Crystal & Symmetry & Functional & Interband ε2 (1 eV) \\
\hline
Ca-Pt-Ga compound CaPtGa6 & P4/mmm, #123 & ML-r2SCAN meta-GGA & 32.7 \\
La-Ni-Sn compound La3Ni2Sn7 & Cmmm, #65 & ML-r2SCAN meta-GGA & 40.1 \\
RhMnSi2 & Pmc21 & ML-r2SCAN meta-GGA & 22.3 \\
Sr2GaAg2BiPd4 & Cm, #8 & ML-r2SCAN+rVV10 & 28.1 \\
ScAg2Pd & P4/mmm & ML-r2SCAN meta-GGA & 18.9 \\
Cu-Nb-Ir compound Cu14NbIr & Cmmm, #65 & ML-r2SCAN meta-GGA & 48.0 \\
Ca-Cu-Ag compound Ca4CuAg & C2/c, #15 & ML-r2SCAN meta-GGA & 29.4 \\
Y-Ru-Rh compound Y5Ru2Rh & I4/mcm, #140 & ML-r2SCAN meta-GGA & 39.1 \\
YMgSi2 (yttrium magnesium silicide) & Pnma, #62 & ML-r2SCAN meta-GGA & 28.7 \\
Mg-Hf-Ru-Cu compound MgHfRuCu & F-43m, #216 & ML-r2SCAN meta-GGA & 30.0 \\
CaHf2Sn4 & I4/mmm & ML-r2SCAN meta-GGA & 26.3 \\
Sc-Mg-Ga compound ScMgGa & Pm, #6 & ML-r2SCAN meta-GGA & 39.2 \\